A fitted model's guesses (not simulated directly):

formula & space group & functional & conduction spin splitting coefficient α [eV Å] \\
\hline
C$_{13}$H$_{9}$BrN$_{2}$O$_{4}$ & P$\bar{1}$ & ML-r2SCAN + spin-orbit coupling & 0.0000 \\